Estimates for ideal, clean interfaces

tetragonal Pd4Se (001)/cubic CsPbF3 (100) stack by surrogate r2SCAN+rVV10 (remark: this method failed a lab check: work of separation) -> W_sep 0.87 J/m^2
cubic Cu3Au (110)/rhombohedral BaSnF6 (10-10) stack by surrogate r2SCAN+rVV10 (remark: this method failed a lab check: work of separation) -> W_sep 0.42 J/m^2
Sr (111) on Mo2C (111) by surrogate r2SCAN+rVV10 (remark: this method has passed no lab check, and failed one on pairs that react) -> W_sep 2.16 J/m^2
413 MAX phase AlTi4N3 (0001)/rhombohedral CaGa2As2 (10-14) stack by surrogate r2SCAN+rVV10 (remark: this method failed a lab check: work of separation) -> W_sep 2.55 J/m^2
orthorhombic Sr2Sn (001)/orthorhombic SrCaSi (100) stack by surrogate r2SCAN+rVV10 -> W_sep 0.87 J/m^2
K (110) on polar orthorhombic hafnia-type HfO2 (110) by surrogate r2SCAN+rVV10 (remark: this method failed a lab check: a work of adhesion's change between two substrates) -> W_sep 0.7 J/m^2
orthorhombic Zr3AlN (010)/trigonal CaZn2P2 (10-11) stack by surrogate r2SCAN+rVV10 (remark: this method failed a lab check: work of separation) -> W_sep 2.29 J/m^2
Au (111) on ZrSiO4 (101) by surrogate r2SCAN+rVV10 (remark: this method failed a lab check: a work of adhesion's change between two substrates) -> W_sep 0.9 J/m^2
Pm-3m ZrRh3(100) on Ibam SiSe2(010) by surrogate r2SCAN+rVV10 (remark: this method failed a lab check: work of separation) -> W_sep 2.52 J/m^2
B2 TbMg (100)/cubic LiCl (100) stack by surrogate r2SCAN+rVV10 (remark: this method failed a lab check: work of separation) -> W_sep 0.63 J/m^2
cubic V3Si (100)/tetragonal Co2B (101) stack by surrogate r2SCAN+rVV10 -> W_sep 4.65 J/m^2
Cmcm SnSe(010) on P42/mnm ZnSb2O6(100) by surrogate r2SCAN+rVV10 -> W_sep 0.73 J/m^2
Pm-3m Ni3Ge(110) on I41/amd YPO4(110) by surrogate r2SCAN+rVV10 (remark: this method failed a lab check: work of separation) -> W_sep 1.3 J/m^2
Ca (111) on tungsten carbide-type TaN (10−10) by surrogate r2SCAN+rVV10 (remark: this method has passed no lab check, and failed one on pairs that react) -> W_sep 2.25 J/m^2
fcc Au (100)/cubic AlAs (110) stack by surrogate r2SCAN+rVV10 (remark: this method failed a lab check: work of separation) -> W_sep 1.53 J/m^2
cubic TaC (100)/rhombohedral ZnPdF6 (12-32) stack by surrogate r2SCAN+rVV10 (remark: this method failed a lab check: work of separation) -> W_sep 3.09 J/m^2
cubic YB12 (111)/cubic ScAs (100) stack by surrogate r2SCAN+rVV10 -> W_sep 2.22 J/m^2
antiperovskite Ti3InN (100)/cubic GaAs (100) stack by surrogate r2SCAN+rVV10 (remark: this method failed a lab check: work of separation) -> W_sep 3 J/m^2
tetragonal TiGa3 (001)/B2 VTc (111) stack by surrogate r2SCAN+rVV10 -> W_sep 4.3 J/m^2
cubic LaRh2 (100)/tetragonal SrWO4 (001) stack by surrogate r2SCAN+rVV10 (remark: this method failed a lab check: work of separation) -> W_sep 1.14 J/m^2
Fm-3m LaMg3(110) on Pm-3m K3AuO(100) by surrogate r2SCAN+rVV10 (remark: this method failed a lab check: work of separation) -> W_sep 0.76 J/m^2
cubic Ni3Ge (100)/cubic LuRh2 (110) stack by surrogate r2SCAN+rVV10 -> W_sep 4.31 J/m^2
Al (111) on ScPO4 (100) by surrogate r2SCAN+rVV10 (remark: this method failed a lab check: a work of adhesion's change between two substrates) -> W_sep 0.49 J/m^2
Pm-3m NdZn(110) on P42/mnm MoO2(001) by surrogate r2SCAN+rVV10 -> W_sep 2.56 J/m^2